All values below are estimates from a machine-learned model of what the named method would give, not calculations or measurements. Some random noise has been added.

With surrogate HSE06 hybrid DFT, the binding energy (positive if they attract) (between neutral defects) for a complex of cobalt in an interstitial position and chromium in an interstitial position (Co(i)–Cr(i)) in diamond cubic Si (Fd-3m) is 1.1 eV.
[surrogate r2SCAN meta-GGA] The interface segregation energy (lowest-energy interface site minus semiconductor bulk site) for one sulfur atom in an interstitial position at an interface site in the Hf3Si2/Si (100) stack (remark: an idealized interface) is -1.1 eV.
For the pair binding energy (energy of the isolated neutral defects minus that of the neutral pair) of an adsorbed boron atom adjacent to an extra vanadium atom on the monolayer in single-layer MoTe2, surrogate HSE06 hybrid DFT yields 0.5 eV.
Surrogate HSE06 hybrid DFT pair binding energy for neutral defects (energy cost of separating the pair) for Al on Si's site next to Re on Si's site in zinc-blende SiGe (F-43m, an ordered alloy): 0.44 eV.
Our surrogate r2SCAN meta-GGA estimate of the relaxed film-substrate work of separation for Rh (111) in contact with MgO (110) (rock salt structure) across an interface containing aluminum at a dose of 2.4e14 cm^-2 (remark: not checked against measurements) is 2.4 J m⁻².
The surrogate r2SCAN meta-GGA result for the relaxed work of separation (cost per unit area of detaching the film, with the impurity on the more favourable face) of an interface holding carbon at 3.9 atoms per nm² between TiN (001) and NaCl (001) (rock salt structure) (remark: not checked against measurements) is 0.27 J m⁻².
In the case of a vacancy of O next to Si on O's site in hexagonal La2O3 (P-3m1), the binding energy (positive if they attract) (between neutral defects) from surrogate HSE06 hybrid DFT is about 3.0 eV.
The surrogate r2SCAN meta-GGA value of the interfacial segregation energy (energy at the preferred interface site, taking the semiconductor interior as zero) for an extra aluminum atom between lattice sites at an interface site in the ScPd/Ge (111) stack (remark: an idealized interface) is -3.09 eV.
The predicted binding energy (neutral pair from neutral constituents, > 0 is attractive) for the complex formed by a substitutional Li atom and a substitutional C atom in diamond-cubic Ge, using surrogate HSE06 hybrid DFT, is 1.2 eV.
With exchange and correlation described by surrogate r2SCAN meta-GGA, the work of separation (relaxed separated slabs minus the joined interface, per unit area, with the impurity on its preferred side) for Ru (0001) on Al2SiO5 (001) (andalusite structure) with chlorine at 0.45 monolayer coverage where the two meet (remark: not checked against measurements) is 0.11 J m⁻².
System: the CoAl (110)/WSi-terminated W5Si3 (110) (W5Si3 structure) junction incorporating sulfur at a dose of 2.2e14 cm^-2 (remark: not checked against measurements); functional: surrogate r2SCAN meta-GGA; film-substrate work of separation (including relaxation, with the impurity remaining on the surface where it is more stable): about 2.6 J m⁻².
We report the surrogate r2SCAN meta-GGA relaxed separation work for the Sb (0001)/CoSi2 (110) (fluorite structure) stack with 4.2 atoms of carbon per square nanometre between the layers (remark: not checked against measurements) as 0.7 J m⁻².
As for carbon occupying one Si site at the Si3Ge (001) face beneath a layer of a-HfO2 (remark: an idealized interface; a learned potential made the glass), the dopant segregation energy with surrogate r2SCAN meta-GGA comes out at -1.6 eV.
This section concerns TaAl3 on Si (100) with the chlorine interstitial at the interface (remark: an idealized interface), whose bulk-to-interface segregation energy in surrogate r2SCAN meta-GGA is -1.8 eV.
With surrogate r2SCAN meta-GGA, the relaxed work of adhesion for the Sn (100)/Hf-terminated HfB2 (0001) (aluminium diboride structure) interface after the addition of 1.30 ML of sulfur (remark: not checked against measurements) is about 0.24 J m⁻².
Evaluating the relaxed work of separation (impurity left on the energetically preferred surface) for the TiN (001)/RuSi (110) (caesium chloride structure) boundary decorated with phosphorus at an areal density of 10.2 nm^-2 (remark: not checked against measurements) with surrogate r2SCAN meta-GGA gives 0.7 J m⁻².
We report the surrogate r2SCAN+rVV10 work of separation for an overlayer of In (101) on TiSi2 (010) (C54 structure) with 3.7 atoms of hydrogen per square nanometre at the buried interface (remark: this method has passed no lab check, and failed one on pairs that react) as about 1.36 J m⁻².
The surrogate HSE06 hybrid DFT result for the binding energy of the complex (neutral defects, positive = bound) of a complex of Si-site P and Si-site Pt in zinc-blende GeSi (ordered alloy) is 1.2 eV.
